The following values are all machine-learning estimates of the named functional's results, rather than calculations or measurements. Some random noise has been added.

Going by ML-estimated HSE06, the defect-pair binding energy (all species neutral, positive for attraction) for SiGe (F-43m) with the Pd interstitial sitting right next to one vanadium atom in place of a host Ge atom should be about 0.54 eV.
When an extra Cr atom between lattice sites immediately neighbouring a single O interstitial in SiGe is treated with ML-estimated HSE06, the defect binding energy (pair and separate parts all uncharged, positive means bound) is about 0.5 eV.
In the case of Zr at an interstitial site in the first coordination shell of one Cr atom in place of a host Si atom in silicon (remark: all defects neutral), the defect-defect binding energy from ML-estimated HSE06 is about 2.44 eV.
We consider substitutional Sb on the Ge site immediately neighbouring the B_Ge substitutional defect in germanium, for which the ML-estimated HSE06 neutral complex binding energy is about 1.4 eV.
Method: ML-estimated HSE06; property: pairing energy (isolated neutral defects minus neutral pair, positive if bound); structure: Li at a site normally held by Si in the first coordination shell of an extra Ni atom between lattice sites in Si (Fd-3m); value: about 2.6 eV.
Note on a defect pair in Ge with a single H interstitial next to one Ba atom in place of a host Ge atom: association energy (energy released on pairing, with all species neutral) with ML-estimated HSE06 is 2.11 eV.
ML-estimated HSE06 puts the defect-pair binding energy for the nearest-neighbour configuration of the Hf-on-Ge substitution and one Bi atom in place of a host Ge atom in SiGe (F-43m) (remark: all defects neutral) at 0.7 eV.
For the first-neighbour pair formed by interstitial Fe and interstitial Cu in SiGe, ordered as zinc blende (the real alloy is random) (remark: all defects neutral), we find the ML-estimated HSE06 pairwise binding energy to be about 0.6 eV.
For substitutional W on the Ge site paired with Nb substituting for Ge at nearest-neighbour distance in Ge (Fd-3m), the neutral binding energy (referenced to the two isolated neutral defects, positive if pairing is favoured) expected from ML-estimated HSE06 is 1.4 eV.
The interstitial trapping energy (energy before capture minus energy after, neutral charge states throughout) obtained with ML-estimated HSE06 for a vacancy decorated with one Bi on adjacent substitutional sites in Si after capturing the Ti interstitial is 2.8 eV.
System: SiGe with a single H interstitial sitting right next to the Ru_i defect; functional: ML-estimated HSE06; binding energy (separated minus paired, all defects neutral): about 1.3 eV.
In the ML-estimated HSE06 description of the nearest-neighbour configuration of interstitial Mo and an extra S atom between lattice sites in Ge (Fd-3m), the binding energy (neutral pair relative to its separate neutral parts, positive if bound) is 1.23 eV.
Turning to a vacancy whose nearest neighbours include three Sb and one Zn in silicon, the ML-estimated HSE06 vacancy-dopant cluster binding energy (amount by which the neutral cluster lies below all its isolated neutral parts) amounts to 6.7 eV.
In ML-estimated HSE06, the total association energy (energy released when the vacancy and all dopants come together, all species neutral) associated with the SeS2V complex in Si (Fd-3m) is 7.8 eV.
The short answer is that the ML-estimated HSE06 neutral-pair binding energy for a defect pair in SiGe with the N interstitial next to substitutional Mn on the Si site is about 2.1 eV.
